crystal	symmetry	method	conduction-band spin-splitting coefficient α [eV Å]
NaNbP6Pd4S6	C2/c	ML-r2SCAN+SOC	0.0000
Tl2BaBe2F8	R-3m	ML-r2SCAN+SOC	0.0000
triclinic C9H15AsO4	P-1, #2	ML-r2SCAN+SOC	0.0000
orthorhombic CCl3F	Pbca, #61	ML-r2SCAN+SOC	0.0000
tetragonal BaScPo2F	P4/mmm, #123	ML-r2SCAN+SOC	0.0000
β-tetrabromosilane	-	ML-r2SCAN+SOC	0.0000
orthorhombic Ag4Cl3F	Cmmm, #65	ML-r2SCAN+SOC	0.0000
orthorhombic Cs2NaLiTeSe	Ibam, #72	ML-r2SCAN+SOC	0.0000
orthorhombic Sr2GeSe4	Pnma, #62	ML-r2SCAN+SOC	0.0000
orthorhombic Rb4Au2SnS (rubidium gold tin sulfide)	Amm2, #38	ML-r2SCAN+SOC	0.2184
triclinic C10H24GaAs3	P-1, #2	ML-r2SCAN+SOC	0.0000
tetragonal Fr2BaTa2O7 (francium barium tantalum oxide)	I4/mmm, #139	ML-r2SCAN+SOC	0.0000
Fr3Cs9Mo8H36	I4122	ML-r2SCAN+SOC	0.0803
monoclinic Ga2OF4	C2/c, #15	ML-r2SCAN+SOC	0.0000
rhombohedral Na2RaSnF6 (sodium radium tin fluoride)	R3, #146	ML-r2SCAN+SOC	0.1089
Ba3Al2ZrO8	P-3m1	ML-r2SCAN+SOC	0.0000
orthorhombic Ca2SnTe4 (calcium tin telluride)	Pnma, #62	ML-r2SCAN+SOC	0.0000
Fr2AgYBr6	Fm-3m	ML-r2SCAN+SOC	0.0000
monoclinic MgTcO4Br	C2/m, #12	ML-r2SCAN+SOC	0.0000
monoclinic MgCaBr4 (magnesium calcium bromide)	C2/m, #12	ML-r2SCAN+SOC	0.0000
orthorhombic NaZn3As3 (sodium zinc arsenide)	Pnma, #62	ML-r2SCAN+SOC	0.0000
rhombohedral KGa(CO3)2	R-3, #148	ML-r2SCAN+SOC	0.0000
orthorhombic Fr(NH3)NH2	Pnma, #62	ML-r2SCAN+SOC	0.0000
LiSrSbTe3	P3m1	ML-r2SCAN+SOC	0.6408
orthorhombic KInBr4 (potassium tetrabromoindate)	Cmcm, #63	ML-r2SCAN+SOC	0.0000
orthorhombic Na4BaCl6 (sodium barium chloride)	Cmcm, #63	ML-r2SCAN+SOC	0.0000
rhombohedral BiAuSeS	R3m, #160	ML-r2SCAN+SOC	0.3758
orthorhombic CuPaSe3 (copper protactinium selenide)	Cmcm, #63	ML-r2SCAN+SOC	0.0000
trigonal Mg3Ga2ZrO8 (magnesium gallium zirconium oxide)	P-3m1, #164	ML-r2SCAN+SOC	0.0000
triclinic Rb4InCuAg7I13	P-1, #2	ML-r2SCAN+SOC	0.0000
PtC2S2	C2/m	ML-r2SCAN+SOC	0.0000
triclinic ZnIn2SeS3	P1, #1	ML-r2SCAN+SOC	0.1151